Formula, Space group, Case, Functional, Remark, Result
amorphous Ge14.8Si14.5Ba6O64.7, -, -, ML-r2SCAN+rVV10, a learned potential made the glass, dens. 3.63 g cm⁻³
"MoTa on a ZrO2 substrate, with 2 interfacial O atoms per nm²", -, -, ML-DFT (r2SCAN), a learned potential made the glass, W_sep (unrelaxed) 3.40 J m-2
FeAlO3, Pnma, (210) surface, ML-r2SCAN+U+rVV10, -, valence band maximum below the vacuum level 6.73 eV
CuS contact to BAs(001), -, -, ML-DFT (r2SCAN), -, interface energy per unit area 0.30 J m-2
NiAs-type cobalt arsenide, -, -, ML-DFT (r2SCAN), without LO-TO splitting, highest phonon wavenumber at q = 0 (without LO–TO splitting) 290 cm-1
Tl3MnSb2S6(11-3), P-1, -, ML-DFT (r2SCAN), -, E_surf 0.20 J m-2
barium magnesium fluoride(110), Cmcm, from the bulk band edges, ML-DFT (r2SCAN), -, valence band maximum below the vacuum level 7.70 eV
TiFe2Ga contact to ZnO(0001), -, -, ML-DFT (r2SCAN), -, interface energy per unit area -1.72 J m-2
Ti3AlC2 contact to InP(110), -, -, ML-DFT (r2SCAN), -, interface energy per unit area -0.97 J m-2
BaGa2Cu7Si3P, P-62m, -, ML-DFT (r2SCAN), -, plasma frequency 4.61 eV
Na4CaP2, R-3m, "vacancy on the Na sublattice (V_Na), in the growth that favours it most", ML-r2SCAN with HSE06 band edges, further charges may be stable, defect formation energy E^f for a mid-gap Fermi level 0.35 eV
BaV3ZnNi12Au, Fmm2, -, ML-DFT (r2SCAN), -, plasma frequency 2.11 eV
ScIn2AlO6(11-20), R3, -, ML-DFT (r2SCAN), -, valence band maximum below the vacuum level 6.54 eV
Li2Sr2AsP, P-6m2, P on Li's site, ML-hybrid DFT (HSE06), further charges may be stable, (+1/0) CTL above the VBM 0.81 eV
KBiMo2O8(010), P2_1/c, -, ML-DFT (r2SCAN), -, valence band maximum below the vacuum level 6.95 eV
bilayer Sb4Te3S3, -, -, ML-r2SCAN+rVV10, this method failed a lab check, work of adhesion (W_ad) 0.301 J m-2